Estimated by a model fitted to DFT

| Formula | Symmetry | System | Method | Remark | Result |
|---|---|---|---|---|---|
| monoclinic ZrO2 | - | one Na atom in an interstitial position immediately neighbouring substitutional Ge on the Zr site | ML-HSE06 | - | binding energy with the Fermi level at the conduction band's bottom 0.66 eV |
| bixbyite In2O3 | Ia-3 | Na_In-Sn_In pair | estimated HSE06 | - | complex binding energy for total charge +1 0.3 eV |
| 4H-SiC | - | H_Si–V_Si complex [-2] | ML-predicted r2SCAN | - | rate-limiting migration barrier 4.44 eV |
| wurtzite AlN | - | complex of Fe at an Al site and Zn in place of one Al atom | estimated HSE06 | - | binding energy associated with Fe_Al(0) + Zn_Al(0) → Fe_Al–Zn_Al(0) 0.34 eV |
| CaF2 | Fm-3m | migration of interstitial germanium, fluorite-type, charge +4 | ML-r2SCAN | - | migration barrier 2.39 eV |
| alpha-BeO | - | Ca_Be-Li_Be complex | ML-predicted HSE06 | - | binding energy with pair and constituents neutral 0.62 eV |
| zinc-blende AlAs | - | complex of Fe at an Al site and Mn in place of one Al atom | ML-estimated HSE06 | - | pair binding energy for a Fermi level at mid-gap 0.22 eV |
| wurtzite GaN | P63mc | nearest-neighbor pair of Y replacing a Ga atom and C substituting for N | ML-predicted HSE06 | shallow levels aren't counted | depth of the +5/+3 level below the CBM 3.17 eV |
| anatase TiO2 | - | nearest-neighbor pair of an extra, interstitial cobalt atom and beryllium replacing a titanium atom | surrogate HSE06 | - | pair binding energy (Be_Ti(-2) + Co_i(+1) → Be_Ti–Co_i(-1)) 0.75 eV |
| silicon | - | Ni_Si–V_Si complex in the +2 charge state | estimated HSE06 | - | activation energy for migration 1.4 eV |
| SiO2 | P3221 | Cu migration by the interstitial mechanism, α-quartz, charge 0 | ML-estimated HSE06 | - | migration barrier 0.13 eV |
| hexagonal La2O3 | - | single Y atom replacing La directly beside one C atom in place of a host O atom | ML-estimated HSE06 | - | binding energy (positive if they attract) (between neutral defects) 0.38 eV |
| monoclinic HfO2 | - | Y on Hf's site next to interstitial Mn | ML-predicted HSE06 | - | reaction energy gain for Y_Hf(-1) + Mn_i(+5) → Y_Hf–Mn_i(+4) 1.37 eV |
| C | Fd-3m | O atom at an interstitial site [0], diamond-cubic | surrogate r2SCAN | - | rate-limiting migration barrier 3.51 eV |
| rutile GeO2 | - | complex of a Ca atom occupying a Ge site and a Li_i interstitial | ML-estimated HSE06 | shallow levels aren't counted | ε(+1/0) referenced to the valence band edge 0.67 eV |
| monoclinic Ga2O3 | - | first-neighbour pair formed by interstitial O and Mn occupying one Ga site | ML-estimated HSE06 | shallow levels aren't counted | thermodynamic -2/-3 level above the valence band 4.02 eV |